Estimated by a model fitted to DFT

hexagonal Mg(0001) on rhombohedral NaBiO3(0001) by ML-estimated r²SCAN+rVV10 (remark: this method failed a lab check: work of separation) → work of separation (WoS) 6.16 J/m^2
Na(110) on PtSi(111) (MnP structure) by ML-estimated r²SCAN+rVV10 (remark: this method has passed no lab check, and failed one on pairs that react) → interfacial cleavage energy 1.66 J/m^2
trigonal PdTe2(0001) on cubic Mo3Ga(111) by ML-estimated r²SCAN+rVV10 → work of separation (WoS) 3 J/m^2
Fm-3m MgO(100) on Pm-3m CsHgF3(100) by ML-estimated r²SCAN+rVV10 → work of separation (WoS) 1.03 J/m^2
Pm-3m PrHg(110) on Fm-3m CaF2(110) by ML-estimated r²SCAN+rVV10 (remark: this method failed a lab check: work of separation) → work of separation (WoS) 1.1 J/m^2
cubic LaMg3(110) on cubic VIr3(110) by ML-estimated r²SCAN+rVV10 → work of separation (WoS) 3.99 J/m^2
Cr(110)/tugarinovite-structured MoO2(100) by ML-estimated r²SCAN+rVV10 (remark: this method has passed no lab check, and failed one on pairs that react) → interfacial cleavage energy 2.84 J/m^2
C2/m Ni3Sn4(100) on I-42d CaGeN2(001) by ML-estimated r²SCAN+rVV10 (remark: this method failed a lab check: work of separation) → work of separation (WoS) 1.97 J/m^2
cubic Ti3AlN(100) on cubic CoAl(110) by ML-estimated r²SCAN+rVV10 → work of separation (WoS) 3.44 J/m^2
P-421c Pd4S(100) on Fm-3m Au(111) by ML-estimated r²SCAN+rVV10 → work of separation (WoS) 2.89 J/m^2
P-3m1 Ba5Ta4O15(0001) on P63mc CdBr2(0001) by ML-estimated r²SCAN+rVV10 → work of separation (WoS) 0.26 J/m^2
hexagonal BaAg5(11-21) on monoclinic YNbO4(010) by ML-estimated r²SCAN+rVV10 (remark: this method failed a lab check: work of separation) → work of separation (WoS) 0.7 J/m^2
P63/mmc Co(10-11) on R-3m Ba3P2O8(0001) by ML-estimated r²SCAN+rVV10 (remark: this method failed a lab check: work of separation) → work of separation (WoS) 0.41 J/m^2
hexagonal Co(0001) on cubic Pd3Sn(100) by ML-estimated r²SCAN+rVV10 → work of separation (WoS) 3.37 J/m^2
orthorhombic Cr3C2(001) on rhombohedral Ge4As2Te7(0001) by ML-estimated r²SCAN+rVV10 (remark: this method failed a lab check: work of separation) → work of separation (WoS) 2.21 J/m^2
monoclinic TiS3(10-1) on monoclinic BiScO3(010) by ML-estimated r²SCAN+rVV10 → work of separation (WoS) 0.59 J/m^2
Pm-3m CuAu3(100) on Fm-3m Pd(100) by ML-estimated r²SCAN+rVV10 → work of separation (WoS) 4.01 J/m^2
Fm-3m Fe3Al(100) on P4/mmm SrNb4O6(001) by ML-estimated r²SCAN+rVV10 → work of separation (WoS) 2.78 J/m^2
rhombohedral Ca2PI(10-14) on orthorhombic BaAu2P4(001) by ML-estimated r²SCAN+rVV10 → work of separation (WoS) 0.95 J/m^2
Mg(0001) on VB(111) (CrB structure) by ML-estimated r²SCAN+rVV10 (remark: this method has passed no lab check, and failed one on pairs that react) → interfacial cleavage energy 2.36 J/m^2
cubic LaCd(100) on monoclinic Pt5Se4(001) by ML-estimated r²SCAN+rVV10 → work of separation (WoS) 3 J/m^2
cubic HfW2(111) on hexagonal Be(0001) by ML-estimated r²SCAN+rVV10 → work of separation (WoS) 4.47 J/m^2
cubic TiIr3(100) on trigonal Ho2O2Se(01-11) by ML-estimated r²SCAN+rVV10 (remark: this method failed a lab check: work of separation) → work of separation (WoS) 2.23 J/m^2
Na(110) on MoSi2(101) (molybdenum disilicide structure) by ML-estimated r²SCAN+rVV10 (remark: this method has passed no lab check, and failed one on pairs that react) → interfacial cleavage energy 1.5 J/m^2
tetragonal Ta2Si(101) on cubic V3Sn(100) by ML-estimated r²SCAN+rVV10 → work of separation (WoS) 4.6 J/m^2
cubic Pt(111) on hexagonal YCo5(11-21) by ML-estimated r²SCAN+rVV10 → work of separation (WoS) 4.43 J/m^2
hexagonal Ru(10-11) on orthorhombic Mo2C(111) by ML-estimated r²SCAN+rVV10 → work of separation (WoS) 4.84 J/m^2
cubic CoSi(110) on cubic LuS(100) by ML-estimated r²SCAN+rVV10 → work of separation (WoS) 2 J/m^2
hexagonal Os(10-10) on orthorhombic BaCO3(101) by ML-estimated r²SCAN+rVV10 (remark: this method failed a lab check: work of separation) → work of separation (WoS) 0.85 J/m^2
monoclinic NbTe2(10-1) on trigonal La2O2Se(0001) by ML-estimated r²SCAN+rVV10 (remark: this method failed a lab check: work of separation) → work of separation (WoS) 0.35 J/m^2
orthorhombic FeAl6(100) on cubic Na(110) by ML-estimated r²SCAN+rVV10 → work of separation (WoS) 1.07 J/m^2
cubic CoGa(111) on trigonal Ag2F(01-11) by ML-estimated r²SCAN+rVV10 → work of separation (WoS) 2.1 J/m^2